Calculated results with some random noise added

approximate r²SCAN gives Ta-vacancy-assisted migration of Ta-site vanadium in bcc Ta (space group Im-3m) a migration energy (E_m) for three-dimensional transport of 1.19 eV.
approximate r2SCAN predicts that Si on interstitial sites with charge +4 in SnO2 (rutile) (remark: In r2SCAN a form with the displaced host atom further from the guest, or the host further rearranged, lies up to 0.2 eV below the lowest compact form) has a rate-limiting migration barrier (along [0 0 1]) of 0.06 eV.